These calculated values have been blurred a little, so none is exact

{"compound": "α-quartz SiO2", "system": "complex of a single Sn atom replacing Si and O at an interstitial site at nearest-neighbour separation", "method": "approximate HSE06", "binding energy (positive if they attract) (Sn_Si(0) + O_i(+1) → Sn_Si–O_i(+1)) [eV]": 0.72}
{"compound": "4H-SiC", "system": "substitutional magnesium on the silicon sublattice next to a F_i interstitial", "method": "approximate HSE06", "thermodynamic charge transition level (0/-1) from the valence band [eV]": 1.08}
{"compound": "HfO2", "space_group": "Pca21", "system": "-5 state of substitutional Y on the Hf sublattice diffusing with a Hf vacancy, polar orthorhombic", "method": "approximate HSE06", "remark": "The r2SCAN search in the smaller supercell gave a path whose top lies 0.7 eV above this path's highest saddle in that same cell; The guest and the vacancy have formal charges of one sign, so they may repel, and be kept together only by the definition", "rate-limiting migration barrier (along [0 0 1]) [eV]": 2.18}
{"compound": "C-type Sc2O3", "system": "first-neighbour pair formed by substitutional Al on the Sc site and the O vacancy", "method": "approximate HSE06", "charge transition level (+2/+1) below the conduction band minimum [eV]": 1.33}
{"compound": "Si3N4", "space_group": "P63/m", "system": "Pd migration by the interstitial mechanism, β-phase, charge 0", "method": "approximate r2SCAN", "migration barrier (along [0 0 1]) [eV]": 0.75}
{"compound": "cubic BN", "system": "diffusing In interstitials [+1]", "method": "approximate r2SCAN", "activation energy for migration (in all three dimensions) [eV]": 6.48}
{"compound": "wurtzite GaN", "system": "As on the N sublattice as a nearest neighbour of the F_N substitutional defect", "method": "approximate HSE06", "reaction energy gain for As_N(0) + F_N(0) → As_N–F_N(0) [eV]": 0.94}
{"compound": "α-Al2O3", "system": "C on the O site next to a Zn atom occupying an Al site", "method": "approximate HSE06", "thermodynamic charge transition level (+1/-1) from the valence band [eV]": 3.43}
{"compound": "SiGe", "space_group": "F-43m", "system": "Cu interstitial in the 0 charge state, ordered zinc-blende, unpaired electrons: 1", "method": "approximate HSE06", "remark": "At the lowest form or the saddle a carrier is only weakly bound, and spreads over much of the supercell; The lowest form's or the saddle's largest moves, in the smaller cell and then in HSE06, add up to over 0.8 Å, so HSE06's value is less sure", "kinetic barrier to long-range diffusion (in all three dimensions) [eV]": 0.26}
{"compound": "monoclinic Ga2O3", "system": "iron in place of one gallium atom next to lithium in place of one gallium atom", "method": "approximate HSE06", "ε(0/-1) above the valence band maximum [eV]": 1.42}
{"compound": "silicon", "system": "nearest-neighbour configuration of a single N interstitial and Sn on the Si sublattice", "method": "approximate HSE06", "ε(0/-1) above the valence band maximum [eV]": 1.35}
{"compound": "wurtzite AlN", "system": "one Hf atom in place of a host Al atom immediately neighbouring the N vacancy", "method": "approximate HSE06", "(+1/0) level measured from the valence band maximum [eV]": 3.62}
{"compound": "monoclinic ZrO2", "space_group": "P21/c", "system": "single N atom replacing O paired with Ti at a site normally held by Zr at nearest-neighbour distance", "method": "approximate HSE06", "thermodynamic charge transition level (-1/-2) from the valence band [eV]": 4.08}
{"compound": "bulk 2H-WS2", "system": "Mo-on-W substitution immediately neighbouring the W vacancy", "method": "approximate HSE06", "remark": "Mo_W–v_W(-3) may not be converged", "-2/-3 charge-state transition energy above the VBM [eV]": 1.22}
{"compound": "zinc-blende GaP", "system": "one Zn atom in place of a host Ga atom immediately neighbouring O substituting for P", "method": "approximate HSE06", "fixed-charge binding energy (q = -2) [eV]": 0}
{"compound": "quartz-type GeO2", "system": "interstitial Hf atom in charge state +2", "method": "approximate HSE06", "remark": "The program warned of excitonic_instability at the lowest form or on the highest hop, so an electronic state may not be the lowest; At the highest saddle the closed shell isn't the lowest electronic state", "kinetic barrier to long-range diffusion (along [0 0 1]) [eV]": 2.54}
{"compound": "bulk 2H-MoS2", "system": "Mo monovacancy next to one P atom in place of a host S atom", "method": "approximate HSE06", "remark": "P_S–v_Mo(-3) may not be converged; P_S–v_Mo can rearrange into a lower defect", "-2/-3 ionization level above the VBM [eV]": 1.26}
{"compound": "wurtzite ZnO", "system": "nearest-neighbor pair of a V_Zn vacancy and a S_O substitution", "method": "approximate HSE06", "remark": "S_O–v_Zn can rearrange into a lower defect", "binding energy of the pair in charge state +1 [eV]": 2.97}
{"compound": "HfZrO4", "space_group": "Pc", "system": "La on Zr's site next to Ta on Hf's site, an ordered alloy", "method": "approximate HSE06", "remark": "some electrons of La_Zr–Ta_Hf(-4) may be the host's own; some electrons of Ta_Hf(-3) may be the host's own", "reaction energy gain for La_Zr(-1) + Ta_Hf(-3) → La_Zr–Ta_Hf(-4) [eV]": -0.04}
{"compound": "litharge-type SnO", "system": "N_O-N_O pair", "method": "approximate HSE06", "binding energy (positive if they attract) (N_O(-1) + N_O(-1) → N_O–N_O(-2)) [eV]": -0.58}
{"compound": "zircon-type HfSiO4", "system": "nearest-neighbour configuration of the H interstitial and B on the Si sublattice", "method": "approximate HSE06", "E(+1/0) − E_VBM [eV]": 0.16}
{"compound": "GaAs", "space_group": "F-43m", "system": "migration of interstitial Ge, zinc-blende, charge 0", "method": "approximate r2SCAN", "migration barrier (in all three dimensions) [eV]": 0.41}
{"compound": "C", "space_group": "Fd-3m", "system": "Si on C's site next to interstitial H", "method": "approximate HSE06", "remark": "Si_C–H_i(0) is lower with its parts further apart", "neutral binding energy [eV]": -0.47}
{"compound": "InGaZnO4", "space_group": "P2/m", "system": "complex of Hf replacing an In atom and a H interstitial, an ordered alloy", "method": "approximate HSE06", "binding energy (attraction positive) for Hf_In(+1) + H_i(+1) → Hf_In–H_i(+2) [eV]": 0.03}